DyVO4 (I41/amd) was studied in ML-r2SCAN+U (remark: 4f levels left out), where its estimated minimum direct band gap equals 3.47 eV.

CsBaNbSe4 (P21/m) was studied in ML-r2SCAN+rVV10, where its estimated minimum direct band gap equals 2.14 eV.

triclinic C₂₀H₃₄N₂BaO₁₀ (P-1) was studied in ML-r2SCAN+rVV10, where its estimated minimum direct band gap equals 3.97 eV.

Within ML-HSE06 hybrid DFT, trigonal yttrium fluoride (P-3c1) is found to have an estimated minimum direct band gap of 9.52 eV.

Within ML-HSE06 hybrid DFT, trigonal BaSr₃Sn₂Te₈ (P3) is found to have an estimated minimum direct band gap of 1.56 eV.

Within ML-r2SCAN meta-GGA, rhombohedral Fr₂LiAl₃F₁₂ (R-3m) is found to have an estimated minimum direct band gap of 7.99 eV.

K3Sn(N12Br12)Br3 (R3) was studied in ML-HSE06 hybrid DFT, where its estimated minimum direct band gap equals 2.67 eV.

Within ML-HSE06 hybrid DFT, trigonal GdZr₂Ni₂CoSb₃ (P3m1) is found to have an estimated minimum direct band gap of 0.84 eV.

trigonal KCo₃Se₂ (P-3m1) was studied in ML-rev-vdW-DF2, where its estimated minimum direct band gap equals 0.39 eV.

AgInMo2O8 (P2/c) was studied in ML-r2SCAN meta-GGA, where its estimated minimum direct band gap equals 1.96 eV.

Within ML-HSE06 hybrid DFT, tetragonal Ag₂PdF₆ (P4₂/mnm) is found to have an estimated minimum direct band gap of 2.21 eV.

monoclinic RbTlEr₄Ta₂Te₄O₂₄ (P2₁) was studied in ML-PBE0 (remark: 4f levels left out), where its estimated minimum direct band gap equals 4.60 eV.